The following values are all machine-learning estimates of the named functional's results, rather than calculations or measurements. Some random noise has been added.

The ML-estimated HSE06 functional places the pair dissociation energy (energy needed to split the neutral pair into isolated neutral defects) for N at a site normally held by O as a nearest neighbour of the B_i defect in fluorite CeO2 at about 2.6 eV.
With ML-estimated HSE06, the pairing energy (isolated neutral defects minus neutral pair, positive if bound) for the first-neighbour pair formed by the Zn adatom and Te at a site normally held by S in monolayer WS2 is 0.7 eV.
Method: ML-estimated HSE06; property: pairing energy (isolated neutral defects minus neutral pair, positive if bound); structure: interstitial S next to one Sc atom in place of a host Zr atom in HfZrO4; value: 1.3 eV.
For Cl at an interstitial site trapped at the La monovacancy in hexagonal La2O3, we find the ML-estimated HSE06 binding energy (separated minus paired, all defects neutral) to be 1.7 eV.
According to ML-estimated HSE06, the neutral-pair binding energy (positive when the pair is more stable than its separate neutral parts) for the nearest-neighbour configuration of Zr at an interstitial site and the Pt interstitial in β-Ga2O3 equals 0.4 eV.
If ML-estimated HSE06 is used for a single Zr interstitial and the H-on-N substitution side by side in cubic BN (remark: all defects neutral), the resulting binding energy is 6.1 eV.
The entry for the nearest-neighbour configuration of the Bi-on-Se substitution and Bi substituting for Se in ZnSe (F-43m) records the ML-estimated HSE06 neutral binding energy (referenced to the two isolated neutral defects, positive if pairing is favoured) as about 1.08 eV.
As for fluorite CaF2 with substitutional Te on the F site sitting right next to an interstitial Sc atom, the binding energy (energy released when two neutral defects form a neutral pair) with ML-estimated HSE06 comes out at 5.1 eV.
We report the ML-estimated HSE06 pair binding strength (energy by which the neutral pair lies below its separate neutral constituents) for a single Zr interstitial immediately neighbouring the F_O substitutional defect in Ga2O3 (C2/m) as -0.9 eV.
The neutral-pair binding energy (positive when the pair is more stable than its separate neutral parts) for interstitial O in the first coordination shell of Sc at an interstitial site in zinc-blende GaAs, according to ML-estimated HSE06, is about 1.5 eV.
Evaluating the neutral-pair binding energy for HfSiO4 (I41/amd) with the Mn-on-Hf substitution sitting right next to the S_O substitutional defect with ML-estimated HSE06 gives 2.26 eV.
We consider WS2 (P63/mmc) with the S monovacancy sitting right next to interstitial Hf, for which the ML-estimated HSE06 defect binding energy (pair and separate parts all uncharged, positive means bound) is 2.45 eV.
Entry for vanadium at an interstitial site and a single B atom replacing Zn in adjacent positions in the zinc-blende ZnS lattice: ML-estimated HSE06 neutral-state binding energy = 2.75 eV.
According to ML-estimated HSE06, the association energy (energy released on pairing, with all species neutral) for a complex of Ge on the Zn sublattice and substitutional Ga on the Zn site at nearest-neighbour separation in ZnSe (F-43m) equals 0.97 eV.
The ML-estimated HSE06 number for the binding energy (separated minus paired, all defects neutral) of the 1NN complex of the Na_i defect with Sn on the Ge sublattice in quartz-type GeO2 is 1.28 eV.
Within the ML-estimated HSE06 approximation, the defect-pair binding energy (all species neutral, positive for attraction) for the first-neighbour pair formed by the Sc_Ga substitutional defect and substitutional Cd on the Ga site in zinc-blende GaAs takes the value 0.44 eV.
